Please note that all values here are machine-learned estimates of the indicated method's results, not actual calculations or measurements. Some random noise has been added.

What does estimated HSE06 hybrid DFT give for the pair binding energy for neutral defects (positive = bound) of the Mo–Se complex (Mo_La–Se_O) in A-lanthanum oxide? 0.9 eV.
The estimated HSE06 hybrid DFT functional places the binding energy (positive if they attract) (between neutral defects) for a vacancy of O next to H on O's site in cubic Y2O3 (Ia-3) at 2.41 eV.
With exchange and correlation described by estimated HSE06 hybrid DFT, the pair binding energy for single-layer WS₂ containing Sn at a site normally held by W and the V_S defect as nearest neighbours (remark: all defects neutral) is 1.4 eV.
The estimated HSE06 hybrid DFT data give the pairing energy (neutral pair from neutral constituents, positive = bound) for Sr on Al's site next to interstitial Ag in zinc-blende AlAs (F-43m) as 2.4 eV.
Density functional theory with estimated HSE06 hybrid DFT puts the binding energy (positive if bound) for neutral defects for Ge on B's site next to Si on N's site in h-BN (P63/mmc) at 4.6 eV.
With estimated HSE06 hybrid DFT, the complex binding energy (isolated defects minus complex) for neutral pair from neutral constituents for the lithium-carbon pair (Li_i–C_O) in rutile GeO2 (P42/mnm, #136) is about 1.63 eV.
The estimated HSE06 hybrid DFT result for the pairing energy (positive means attraction) for neutral pair from neutral constituents of the Fᵢ–Mg_Zn pair in Te1 Zn1 is 1.21 eV.
In this work, the Eb (neutral pair from neutral constituents, isolated defects minus complex) for As at the O position paired with an interstitial Sc atom in rutile (titanium(IV) oxide) at the estimated HSE06 hybrid DFT level is about 0.79 eV.
Evaluating the binding energy (positive if they attract) (between neutral defects) for a V_As-Co_Ga pair in zinc-blende gallium arsenide (F-43m) with estimated HSE06 hybrid DFT gives about 0.6 eV.
In the case of a S-for-P substitution complexed with an interstitial Cr atom in GaP, the association energy (> 0 is attractive) for neutral pair from neutral constituents from estimated HSE06 hybrid DFT is 0.7 eV.
Method: estimated HSE06 hybrid DFT; property: binding energy (positive if they attract) (between neutral defects); structure: a defect pair of a missing oxygen atom and a beryllium substitutional on tin in rutile SnO2; value: 4.0 eV.
When a Cr_{i}-C_{O} pair in baddeleyite (ZrO2) is treated with estimated HSE06 hybrid DFT, the binding energy Eb for neutral pair from neutral constituents (> 0 is attractive) is about 4.9 eV.
As for a carbon monovacancy next to niobium on the silicon site in 4H-SiC, the binding energy E$_b$ (energy cost of separating the pair) for neutral defects with estimated HSE06 hybrid DFT comes out at 2.53 eV.
For the Pd-Sb pair (Pd_N–Sb_Si) in disilicon dinitride oxide (#36), the pairing energy for neutral pair from neutral constituents (positive if bound) at the estimated HSE06 hybrid DFT level of theory is 5.2 eV.
Estimated HSE06 hybrid DFT | the Agᵢ-Tiᵢ complex in 2H-MoS₂ (#194) | binding energy (positive if they attract) (between neutral defects) | 1.1 eV
When Cl on N's site next to interstitial Li in BN (F-43m) is treated with estimated HSE06 hybrid DFT, the pairing energy (positive if bound) for neutral pair from neutral constituents is about 0.64 eV.
At the estimated HSE06 hybrid DFT level, the E_bind for neutral defects (positive if bound) for B on Sr's site next to interstitial Cr in tetragonal SrTiO3 (I4/mcm) is about 2.4 eV.
What does estimated HSE06 hybrid DFT give for the binding energy Eb (neutral pair from neutral constituents, energy released on pairing) of a defect pair of a W atom occupying a Ge lattice site and H at an interstitial site in quartz-type germanium oxide? about 2.9 eV.
